This document contains no calculations or measurements, only machine-learned estimates of what each named method would give. Some random noise has been added.

If you need the pairing energy (isolated neutral defects minus neutral pair, positive if bound) for an extra Pt atom between lattice sites and an interstitial Pd atom on neighbouring sites in germanium, ML-HSE06 gives 1.09 eV.
Within ML-HSE06, the capture energy (drop in energy on adding one neutral interstitial to the neutral cluster) for Si (Fd-3m) containing interstitial Ag attached to a cluster of one Mg substituted next to a vacancy comes to about 3.50 eV.
The value we adopt for the ML-HSE06 binding energy (neutral pair relative to its separate neutral parts, positive if bound) of SiGe (F-43m) containing the Cu-on-Si substitution and an extra vanadium atom between lattice sites as nearest neighbours is about 2.1 eV.
Evaluating the incremental binding energy (separate cluster and interstitial minus the combined complex, all neutral) for the Ta interstitial bound to a complex of one vacancy and one Sn on adjoining lattice sites in Si (Fd-3m) with ML-HSE06 gives about 2.49 eV.
As for the Li_i defect and Al substituting for Si in adjacent positions in the SiGe, ordered as zinc blende (the real alloy is random) lattice, the pairing energy (isolated neutral defects minus neutral pair, positive if bound) with ML-HSE06 comes out at 1.5 eV.
ML-HSE06 | the B interstitial held at a vacancy whose nearest neighbours include four In in Si | interstitial binding energy (relative to the existing neutral cluster and a distant neutral interstitial, positive if bound) | about 1.8 eV
What does ML-HSE06 give for the neutral complex binding energy of the nearest-neighbour pair of substitutional Mn on the Ge site and an extra C atom between lattice sites in Ge? 2.92 eV.
The defect binding energy (pair and separate parts all uncharged, positive means bound) obtained with ML-HSE06 for the 1NN complex of a substitutional Sb atom with a substitutional Mn atom in Si is 2.0 eV.
With ML-HSE06, the stepwise interstitial binding energy for the N interstitial held at a single BV defect in Si (remark: all defects neutral) is about 4.62 eV.
System: the Co-on-Si substitution as a nearest neighbour of Mg on a host lattice site in silicon (remark: all defects neutral); functional: ML-HSE06; defect-pair binding energy: 1.16 eV.
The ML-HSE06 prediction for the overall cluster binding energy (all species neutral, positive when more stable than the fully separated parts) of a complex of one vacancy and one N and two Al on adjoining lattice sites in Si (Fd-3m) is 4.7 eV.
